Estimates, from a fitted model

Table. ML-estimated formation enthalpy [eV/atom].
CeFO is -4.15
BaSrGa4O8 is -2.59
CaCd is -0.35
CsH4F5 is -1.97
BMoSe is -0.51
SZn3 is -0.37
RbBiCl4 is -1.46
CAs3N2Cl13 is -0.43
Mn0.9O0.1N0.91 is -0.49
NSb0.57Si1.269Ge0.081 is -0.61
AuI3 is -0.06
YbBr4 is -1.68
Ru2As is -0.17
LuRh4 is -0.40
GeAl2O4 is -2.82
K2CS3 is -0.84
AgP is -0.02
Cl3In is -1.40
GdYb7O12 is -3.76
Nd2V2Ag3SbO12 is -2.20
KClO2F2 is -1.07
ScCoO3 is -2.59
V6Fe7 is -0.16
Zn2BeS3 is -1.10
GeAg8O6 is -0.51
Ca2TeO3 is -2.47
NdFe0.85Co0.15O3 [#62] is -2.79
CdI3 is -0.58
Ti2Be [#140] is -0.09
Ag4FeAl5 is -0.09
CoS0.2225Se0.6675 [#225] is -0.38
SrZn2Cl6 is -1.91